Rough figures, taken from calculations and perturbed at random

* monoclinic HfO2, substitutional Ta on the Hf sublattice beside In at a Hf site: approximate HSE06 pair binding energy at total charge -2 -0.01 eV